Machine-learning estimates for known or invented materials:

Formula; Space group; Case; Functional; Remark; Result
amorphous Ca47Zr34Ti19; -; -; ML-r2SCAN meta-GGA; a learned potential made the glass; ΔE_form 0.3 eV/atom
α-In2Se3 monolayer (tetrahedral In down) supported on Mo(111); -; -; ML-r2SCAN+rVV10; -; energy per unit area to separate the interface into unrelaxed slabs 4.8 J/m²
Sr3Ti2O7(113) surface; Fmm2; from the bulk band edges; ML-r2SCAN meta-GGA; -; ionization potential (IP) 5.1 eV
Cu5Pt4Al(1-10) surface; P-1; -; ML-r2SCAN meta-GGA; -; vacuum work function 5.0 eV
β-Ga2O3/β-AlIn0.25Ga0.75O3 on β-AlInO3(010); -; -; an ML model of a dielectric-dependent hybrid with spin–orbit coupling; this method failed a lab check; valence band offset (β-Ga2O3 relative to β-AlIn0.25Ga0.75O3) 0.1 eV
U(Co2O4)2·2H2O; C2/c; -; ML-HSE06 hybrid DFT; -; ε_∞ 4.2
silicon aluminum oxynitride glass (Si0.51Al0.49O1.411N0.23); -; -; ML-r2SCAN meta-GGA; a learned potential made the glass; energy of formation per atom -2.7 eV/atom
Zn0.62In0.15Ta0.13Ga0.1O1.32 glass; -; -; ML-r2SCAN meta-GGA; a learned potential made the glass; low-frequency dielectric constant 15